Surrogate-model predictions

| compound | functional | remark | work of separation [J/m²] |
|---|---|---|---|
| Fm-3m Pd(111) on F-43m AlAs(111)B | ML-r2SCAN+rVV10 | this method failed a lab check: work of separation | 2.86 |
| hexagonal zirconium diboride (10-11)/cubic MgAg(110) | ML-r2SCAN+rVV10 | - | 2.51 |
| P6/mmm YSi2(10-11) on Cmcm YGe3(001) | ML-r2SCAN+rVV10 | - | 1.51 |
| Pm-3m YbHg(111) on P63/mmc Ti(0001) | ML-r2SCAN+rVV10 | - | 2.55 |
| tetragonal Ba3In2O6(001)/cubic silver oxide (100) | ML-r2SCAN+rVV10 | - | 1.23 |
| R-3m PtTe(0001) on Pnma Ca3SiO(110) | ML-r2SCAN+rVV10 | this method failed a lab check: work of separation | 1.36 |
| SnO2-terminated barium stannate (001) with an iron(110) overlayer | ML-r2SCAN+rVV10 | this method failed a lab check: a work of adhesion's change between two substrates | 2.36 |
| hexagonal silicon nitride (11-20)/cubic lithium selenide (110) | ML-r2SCAN+rVV10 | - | 1.56 |
| cubic Laves phase HfMo2(110)/defect chalcopyrite zinc aluminum selenide (001) | ML-r2SCAN+rVV10 | this method failed a lab check: work of separation | 2.34 |
| P4/mmm MnPt(110) on I4/mmm MoSi2(001) | ML-r2SCAN+rVV10 | - | 3.41 |
| hexagonal Nb2AlC(10-10)/chalcopyrite silver aluminum telluride (101) | ML-r2SCAN+rVV10 | this method failed a lab check: work of separation | 1.03 |
| tetragonal strontium disulfide (112)/orthorhombic lanthanum indate (100) | ML-r2SCAN+rVV10 | - | 1.41 |
| cubic tin telluride (110)/orthorhombic thorium disulfide (100) | ML-r2SCAN+rVV10 | - | 0.43 |
| β-gallia-type gallium oxide (010) with a niobium(110) overlayer | ML-r2SCAN+rVV10 | this method failed a lab check: a work of adhesion's change between two substrates | 3.37 |
| hexagonal strontium(0001)/cubic magnesium aluminate (111) | ML-r2SCAN+rVV10 | this method failed a lab check: work of separation | 2.62 |
| orthorhombic CaTi2O4(001)/orthorhombic lead(II) oxide (100) | ML-r2SCAN+rVV10 | this method failed a lab check: work of separation | 0.63 |